This document contains no calculations or measurements, only machine-learned estimates of what each named method would give. Some random noise has been added.

With the ML-predicted HSE06 functional, the neutral complex binding energy for GaAs (F-43m) containing B substituting for Ga and N at an interstitial site as nearest neighbours works out to 1.8 eV.
According to ML-predicted HSE06, the neutral-pair binding energy for substitutional Fe on the Si site directly beside a substitutional La atom in Si equals 1.67 eV.
When a vacancy with one Si and three Ga on neighbouring lattice sites in Ge is treated with ML-predicted HSE06, the total binding energy (energy released on assembling the neutral cluster from isolated neutral defects) is about 1.52 eV.
The pairing energy (isolated neutral defects minus neutral pair, positive if bound) obtained with ML-predicted HSE06 for a defect pair in wurtzite AlN with Sb at a site normally held by N next to Bi occupying one Al site is 0.8 eV.
The ML-predicted r2SCAN relaxed adhesion energy (work per area to split the interface, minimized over which surface keeps the impurity) for the Bi(0001)/rutile-type SiO2(110) interface after the addition of H impurities at 7.1e14 cm⁻² (remark: not checked against measurements) is 0.0 J/m2.
With exchange and correlation described by ML-predicted HSE06, the pair binding energy (energy of the isolated neutral defects minus that of the neutral pair) for the Te_O substitutional defect as a nearest neighbour of the Si-on-O substitution in rutile GeO2 is about -1.3 eV.
Property: segregation energy (energy change on moving the dopant from inside the semiconductor to its most stable interface site); system: a substitutional Al atom located at the SiGe(001)/ScIn3 boundary (remark: an idealized interface); ML-predicted r2SCAN value: -1.1 eV.
Density functional theory with ML-predicted HSE06 puts the pairing energy (isolated neutral defects minus neutral pair, positive if bound) for one Nb atom in place of a host W atom with O at an interstitial site as its nearest neighbour in WSe2 (P63/mmc) at 0.40 eV.
ML-predicted r2SCAN+rVV10 predicts the relaxed separation energy per unit area for Ga(010) on 4H-type SiC(11-20) with H impurities at 1.1e15 cm⁻² where the two meet (remark: this method failed its lab check) to be 1.30 J/m².
Checked the ML-predicted HSE06 pair dissociation energy (energy needed to split the neutral pair into isolated neutral defects) for the P_O substitutional defect and one Li atom in an interstitial position in adjacent positions in the polar orthorhombic HfO2 lattice and got 2.88 eV.
For Cl at a site normally held by O in the first coordination shell of Li at an interstitial site in litharge-type SnO, the pair binding energy (energy of the isolated neutral defects minus that of the neutral pair) at the ML-predicted HSE06 level of theory is 0.3 eV.
Turning to the Mo(110)/TaN-ended ε-Fe2N-type Ta2N(10-11) interface after the addition of 3.5 Cl atoms per square nanometre (remark: this method has passed no lab check, and failed one on pairs that react), the ML-predicted r2SCAN+rVV10 relaxed adhesion energy (work per area to split the interface, minimized over which surface keeps the impurity) amounts to 1.61 J/m2.
